# Predictions of a model fitted to DFT for real and hypothetical materials (not calculations)

When Ru2Sc2Zr3Y2O16 [Pnnm] is calculated with ML-HSE06, the optical dielectric constant is 4.98.
We ran ML-HSE06+D3 on CuScTe2 [I-42d] and found that its optical dielectric constant is 7.67.
When La2S3O12 [C2/c] is calculated with ML-r2SCAN, the optical dielectric constant is 2.74.
When Mn2Nd2O7 [P21] is calculated with ML-r2SCAN+U and HSE06, the optical dielectric constant is 6.08.
We ran ML-r2SCAN+rVV10 and PBEsol+U on Nd3AsTe3 [I4132] and found that its optical dielectric constant is 12.0.
We ran ML-HSE06 on FeTlS2 [C2/m] and found that its optical dielectric constant is 6.96.
We ran ML-HSE06 on FeNaP2O7 [P21] and found that its optical dielectric constant is 2.86.
When CrGaCu2O4 [P-3m1] is calculated with ML-HSE06, the optical dielectric constant is 5.14.
When MoMgNaF6 [P-31c] is calculated with ML-HSE06, the optical dielectric constant is 2.04.
When Tl6Ta3Ba3AsO16 [P1] is calculated with ML-r2SCAN, the optical dielectric constant calculated with r2SCAN is 5.45.
When FeTb4OS6 [P63mc] is calculated with ML-HSE06, the optical dielectric constant is 6.22.
When Mg4Ta2O9 [P-3c1] is calculated with ML-r2SCAN, the optical dielectric constant is 3.63.
We ran ML-HSE06 on MnCsBr3 [P63/mmc] and found that its optical dielectric constant is 3.24.
We ran ML-r2SCAN and r2SCAN+rVV10 on BeZnSe2 [Pmn21] and found that its optical dielectric constant is 6.01.
We ran ML-r2SCAN on KSi2As3 [Cm] and found that its optical dielectric constant calculated with r2SCAN is 8.1.
We ran ML-r2SCAN on BaHfWO6 [P212121] and found that its optical dielectric constant calculated with r2SCAN is 3.99.